At the ML-DFT-r2SCAN level, a Fr5AuO2Te(22-1) slab (P-1) shows a surface energy of 0.2 J/m².
According to ML-DFT-r2SCAN, the (102) surface of Tm3Cu2GeAs6 (P4/nmm) has an adsorption energy of N by r2SCAN of 0.1 eV.
At the ML-RPBE level, a HgIr5(131) slab (Cmmm) shows an adsorption energy of CO by RPBE of -1.9 eV.
According to ML-r²SCAN+rVV10 with HSE06 band edges, monolayer HfSe2 on Ru(11-20) (remark: this method failed a lab check) has an electron barrier of 0.4 eV.